{"formula": "PdBi2B8N8", "sg": "R-3m", "case": "N_{i} diffusion, path: the easiest", "xc": "ML-r2SCAN on a learned potential's paths", "activation barrier for hopping [eV]": 1.70}
{"formula": "a-Se-Ge-In (33 at.% Ge and 6 at.% In, balance Se)", "xc": "ML-r²SCAN", "remark": "a learned potential made the glass", "static dielectric constant ε0": 12.4}
{"formula": "amorphous zinc germanium gallium tungsten oxide (Zn0.38Ge0.25Ga0.24W0.13O1.63)", "xc": "ML-r2SCAN+rVV10", "remark": "a learned potential made the glass", "Young's modulus [GPa]": 73}
{"formula": "Rh(111) on TiSi-ended Ti5Si3(10−11) (Mn5Si3 structure)", "xc": "ML-r2SCAN+rVV10", "remark": "this method failed a lab check", "interface separation energy [J/m^2]": 4.99}
{"formula": "RuAsSe", "sg": "P2_1/c", "case": "phosphorus substituting for selenium", "xc": "ML-HSE", "remark": "further charges may be stable", "ε(0/-) − Ev [eV]": 0.17}
{"formula": "a-Si30.3Sr7.6O50.4N11.8", "xc": "ML-r2SCAN with HSE06's shift", "remark": "a learned potential made the glass; this method failed a lab check", "estimated optical gap E_opt from Tauc extrapolation [eV]": 5.63}
{"formula": "Au(111) on WC-ended W2C(110) (ζ-Fe2N structure)", "xc": "ML-r2SCAN+rVV10", "remark": "this method failed a lab check", "interface separation energy [J/m^2]": 2.93}
{"formula": "CaSnAs2O8", "sg": "C2/m", "xc": "ML-HSE", "static dielectric constant ε0": 9.6}
{"formula": "WTa3Zr2", "sg": "P-1", "xc": "ML-r²SCAN", "formation energy from the elements [eV/atom]": 0.03}
{"formula": "PaSeI2", "sg": "P2_1/m", "xc": "ML-r2SCAN+rVV10", "estimated energy gap [eV]": 0.66}
{"formula": "a-Te-S-As (29 at.% S and 7 at.% As, balance Te)", "xc": "ML-r2SCAN+rVV10", "remark": "a learned potential made the glass", "formation energy per atom [eV/atom]": 0.10}
{"formula": "AlCaPO", "sg": "C2/m", "xc": "ML-r²SCAN", "high-frequency dielectric constant ε∞ (r2SCAN)": 5.40}
{"formula": "Ni3Pt2Lu", "sg": "P6/mmm", "xc": "ML-r2SCAN+rVV10", "B0 [GPa]": 195}
{"formula": "Ga26AlN27", "sg": "Fm-3m", "xc": "ML-HSE", "ε∞": 6.78}
{"formula": "β-Ga2O3 (100) with a Ba overlayer", "xc": "ML-r²SCAN", "interfacial energy [J/m^2]": -4.15}
{"formula": "amorphous titanium lanthanum silicon oxide (Ti0.48La0.42Si0.1O1.79)", "xc": "ML-r2SCAN+rVV10", "remark": "a learned potential made the glass", "gravimetric density [g cm⁻³]": 4.96}
{"formula": "K4Zr15Ag3GeO38", "sg": "C2/m", "xc": "ML-r²SCAN", "directionally averaged lattice thermal conductivity κl at 300 K for a monoisotopic composition (Peierls–Boltzmann equation, r2SCAN) [W/m·K]": 2.81}
{"formula": "Co6Fe5Sc2O19(101) surface", "sg": "P2_12_12_1", "case": "from the bulk band edges", "xc": "ML-HSE", "ionization energy [eV]": 6.53}
{"formula": "tantalum in rhodium at 600 K", "xc": "ML-r²SCAN", "GB segregation free energy [eV]": -0.19}
{"formula": "Pm-3m PrHg(110) on I-42d MgSiAs2(100), fit 2", "xc": "ML-r2SCAN+rVV10 with HSE06 band edges", "remark": "this method failed a lab check; 4f levels left out", "n-type barrier height [eV]": 0.61}
{"formula": "W15TcCu14Ga2", "sg": "Fm-3m", "xc": "ML-r²SCAN", "formation energy from the elements [eV/atom]": 0.17}
{"formula": "Lu on In2AsP(001)", "xc": "ML-r²SCAN", "interfacial energy [J/m^2]": -3.18}
{"formula": "WY2P2(101) surface", "sg": "Pnma", "xc": "ML-r²SCAN", "surface energy γ [J/m^2]": 1.33}
{"formula": "P63/mmc C(0001) on P21/c Ba2Bi2O5(100)", "xc": "ML-r2SCAN+rVV10", "remark": "this method failed a lab check", "work of separation per unit area [J/m^2]": 0.25}